Rough figures, taken from calculations and perturbed at random.

Approximate DFT-HSE06 | the indium-fluorine pair (In_Hf–F_i) in monoclinic HfO2 (remark: In_Hf–F_i can rearrange into a lower defect) | metastable charge-state transition level (-/2-) under the CBM | about 3.34 eV
The approximate r2SCAN+rVV10 result for the work of separation per unit area of cadmium diphosphide (100) on top of cubic zirconia(110) is 0.82 J m-2.
Note that the approximate r2SCAN+rVV10 with HSE06 band edges hole barrier from the bottom layer into the top layer for the palladium disulfide/molybdenum ditelluride vdW heterojunction (remark: this method failed a lab check: barrier for holes) is 1.4 eV.
For Sb substituting for As or P at the In0.5Ga0.5P/GaAs(001) interface (1.56×10¹⁴ per cm²), the E(solute at interface) − E(solute in bulk GaAs) at the approximate DFT-HSE06 level of theory is -0.10 eV.
Within the approximate r2SCAN+rVV10 with HSE06 band edges approximation, the electron barrier from the bottom layer into the top layer for the lanthanum oxychloride/tungsten disulfide vdW heterojunction takes the value about 1.74 eV.
For the highest TS energy among impurity hops of In migration by the vacancy mechanism in TiN (Fm-3m, rock-salt, on Ti's site, paired with a vacancy of Ti), approximate DFT-r2SCAN yields about 2.1 eV.
Approximate PBE0 puts the charge-state transition level (2+/0) referenced to the VBM for C on N's site next to Si on N's site in beta-Si3N4 (P63/m) (remark: the host may rearrange around C_N–Si_N(+2)) at about 1.7 eV.
The approximate DFT-HSE06 E_bind (neutral pair from neutral constituents, isolated defects minus complex) for the germanium-potassium pair (Ge_Si–K_i) in quartz (SiO2) (P3_221, No. 154) is about 0.85 eV.
For Nb on Hf's site next to Sr on Hf's site in monoclinic HfO2 (P21/c) (remark: the host may rearrange around Nb_Hf–Sr_Hf(+1)), the approximate DFT-r2SCAN charge-state transition level (+/-) referenced to the VBM is about 0.25 eV.
Q: What is the approximate r2SCAN (VASP, relaxed) E_seg relative to the bulk for the indium interstitial at site 1, 7-fold coordinated by Ge, in an amorphous Ti0.50Ge0.50 contact layer on germanium (sample 4)? A: -0.1 eV.
